Approximate values from a learned model for real and hypothetical materials (not calculations):

* CsTlSrO3 (C2/c), temperature: 300: ML-r2SCAN meta-GGA isotopically pure average lattice thermal conductivity at room temperature (r2SCAN, BTE) 2.0 W m⁻¹ K⁻¹
* Ga4GeO8 (C2/m): ML-r2SCAN meta-GGA isotopically pure average lattice thermal conductivity at room temperature (r2SCAN, BTE) 16 W m⁻¹ K⁻¹
* MgRh2GeO6 (R3), 300 K: ML-r2SCAN+U lattice thermal conductivity κ_pure of isotopically pure material 25 W m⁻¹ K⁻¹
* Mg3CrInSi3S12 (P-1), 300 K: ML-r2SCAN meta-GGA lattice thermal conductivity κ_pure of isotopically pure material 3 W m⁻¹ K⁻¹
* AgRhGeO4 (Pmmn): ML-r2SCAN meta-GGA isotopically pure average lattice thermal conductivity at room temperature (r2SCAN, BTE) 7 W m⁻¹ K⁻¹
* Sb2CoMnO6 (C2/c), 300 K: ML-r2SCAN+U lattice thermal conductivity κ_pure of isotopically pure material 4 W m⁻¹ K⁻¹
* La2N3H3 (R-3), 300 K: ML-r2SCAN meta-GGA lattice thermal conductivity κ_pure of isotopically pure material 3 W m⁻¹ K⁻¹
* CeSn3O8 (P1): ML-r2SCAN meta-GGA isotopically pure average lattice thermal conductivity at room temperature (r2SCAN, BTE) 8 W m⁻¹ K⁻¹
* Pb2ThS4 (I-42d), at 300 K: ML-r2SCAN+rVV10 lattice thermal conductivity κ_pure of isotopically pure material 0.9 W m⁻¹ K⁻¹
* Ga2Se5 (I4/m), at 300 K: ML-r2SCAN+rVV10 lattice thermal conductivity κ_pure of isotopically pure material 4 W m⁻¹ K⁻¹
* SnY3VO8 (P2_1/m), 300 K: ML-r2SCAN meta-GGA lattice thermal conductivity κ_pure of isotopically pure material 4 W m⁻¹ K⁻¹
* MgGa2Se4 (P-3m1): ML-r2SCAN+rVV10 isotopically pure average lattice thermal conductivity at room temperature (r2SCAN, BTE) 9 W m⁻¹ K⁻¹
* divanadium pentoxide (V2O5) (P2_1/m), 300 K: ML-r2SCAN+rVV10 lattice thermal conductivity κ_pure of isotopically pure material 7 W m⁻¹ K⁻¹
* LiSr2NF2 (Pnma), 300 K: ML-r2SCAN meta-GGA lattice thermal conductivity κ_pure of isotopically pure material 3.0 W m⁻¹ K⁻¹
* BaTi2P6Ru2O24 (Amm2), at 300 K: ML-r2SCAN meta-GGA lattice thermal conductivity κ_pure of isotopically pure material 2.1 W m⁻¹ K⁻¹
* Ca11CdO12 (P-3m1), temperature: 300: ML-r2SCAN meta-GGA isotopically pure average lattice thermal conductivity at room temperature (r2SCAN, BTE) 9 W m⁻¹ K⁻¹
* BaHgSn2As4 (P6_1): ML-r2SCAN+rVV10 isotopically pure average lattice thermal conductivity at room temperature (r2SCAN, BTE) 0.7 W m⁻¹ K⁻¹
* Mn2(ScO3)Br (P321), 300 K: ML-r2SCAN meta-GGA lattice thermal conductivity κ_pure of isotopically pure material 4 W m⁻¹ K⁻¹
* ScHS (P63/mmc): ML-r2SCAN meta-GGA isotopically pure average lattice thermal conductivity at room temperature (r2SCAN, BTE) 20 W m⁻¹ K⁻¹
* zinc selenogallate (ZnGa2Se4) (P-62m), 300 K: ML-r2SCAN+rVV10 lattice thermal conductivity κ_pure of isotopically pure material 8 W m⁻¹ K⁻¹
* Y2Sc2TeWO12 (P-31c): ML-r2SCAN meta-GGA isotopically pure average lattice thermal conductivity at room temperature (r2SCAN, BTE) 6 W m⁻¹ K⁻¹
* Rb3Y3SnTe8 (R-3m), 300 K: ML-r2SCAN meta-GGA lattice thermal conductivity κ_pure of isotopically pure material 1.1 W m⁻¹ K⁻¹
* Ag2GaAlSe4 (I-4): ML-r2SCAN+rVV10 isotopically pure average lattice thermal conductivity at room temperature (r2SCAN, BTE) 0.6 W m⁻¹ K⁻¹
* KPbBrF2 (Cmcm), 300 K: ML-r2SCAN meta-GGA lattice thermal conductivity κ_pure of isotopically pure material 1.1 W m⁻¹ K⁻¹